Rough figures, taken from calculations and perturbed at random

zinc-blende GaAs, Be on Ga's site next to Cu on Ga's site | approximate HSE06 | neutral binding energy: -0.06 eV
β-Ga2O3, V_Ga vacancy beside In at a Ga site | approximate HSE06 (remark: In_Ga–v_Ga can rearrange into a lower defect; v_Ga can rearrange into a lower defect) | binding energy (positive if they attract) (In_Ga(0) + v_Ga(-1) → In_Ga–v_Ga(-1)): 0.21 eV
wurtzite GaN, Li-on-Ga substitution directly beside the Li-on-Ga substitution | approximate HSE06 (remark: Li_Ga–Li_Ga(-4) may not be converged) | binding energy when E_F lies at the conduction band's bottom: -2.01 eV
Hf0.5Zr0.5O2 in hafnia's polar orthorhombic form, with Hf and Zr in alternate (001) planes, Y at a site normally held by Hf next to a single Y atom replacing Hf | approximate HSE06 (remark: the host may rearrange around Y_Hf–Y_Hf(+2); the host may rearrange around Y_Hf(+1)) | fixed-charge binding energy for Y_Hf(+1) + Y_Hf(+1) → Y_Hf–Y_Hf(+2): 0.07 eV